Values estimated by a neural network for possibly hypothetical materials (not simulated directly):

Crystal  Space group  Method  Estimated energy band gap [eV]
VCoAsO  P4/nmm, #129  ML-hybrid DFT (HSE06)  0.0
Sc12Cd2TeAs3Se10  I4/m, #87  ML-hybrid DFT (HSE06)  0.0
SrCa3Lu8O16  Pmc21  ML-hybrid DFT (HSE06)  5.3
KAuBr6  P-1  ML-hybrid DFT (HSE06)  2.1